Values estimated by a neural network for materials that may not exist (not calculations).

With ML-hybrid DFT (HSE06), we obtain for Sc₃Mn₂AlSi₅ (R3m, rhombohedral) a predicted band gap of 0.0 eV.
Calculations on CaAcLaPd (P6̄2m, hexagonal) with ML-DFT (r2SCAN) yield a G of 14 GPa.
Calculations on amorphous As-Te-S-Ga (39 at.% Te, 15 at.% S and 5 at.% Ga, balance As) with ML-r2SCAN+D3 (remark: a learned potential made the glass) yield a predicted electronic gap not counting tail states of 1.2 eV.
Calculations on AgAlCr₄S₈ (F4̄3m, cubic) with ML-DFT (r2SCAN) (remark: without LO-TO splitting) yield a highest phonon wavenumber at q = 0 (without LO–TO splitting) of 421 cm-1.
With ML-DFT (r2SCAN), we obtain for Hf4C2SbTe (P-6m2) a Drude plasma energy ħΩ_p of 4.0 eV.
With ML-r2SCAN+rVV10, we obtain for amorphous SiBN (atomic ratio Si:B:N = 49:13:38, mass density 2.662 g cm⁻³) (remark: a learned potential made the glass) a Young modulus of 184 GPa.
With ML-r2SCAN+rVV10, we obtain for BL La₂GeI₂ (remark: this method failed a lab check) a work of adhesion (W_ad) of 0.20 J m⁻².
Calculations on Pb(001) on NaCl(001) (rock salt structure) with ML-r2SCAN+rVV10 with HSE06 band edges yield an electron injection barrier of 2.9 eV.
Calculations on a (401̄)-oriented surface of SbOI₂Cl (C2/m, monoclinic) with ML-r2SCAN+rVV10 yield a surface energy σ of 0.1 J m⁻².
Calculations on Hf2Si on AlP(001) with ML-DFT (r2SCAN) yield an interface energy per unit area of 0.8 J m⁻².
Calculations on N replacing S (NS) in Y₂OS₂ (P2₁/c, monoclinic) (in the growth that favours it most) with ML-r2SCAN with HSE06 band edges (remark: further charges may be stable) yield a defect formation energy with E_F halfway between the VBM and CBM of 1.9 eV.
With ML-DFT (LDA), we obtain for a (131)-oriented surface of Sc₅Pt (C2/m, monoclinic) a work function of 3.7 eV.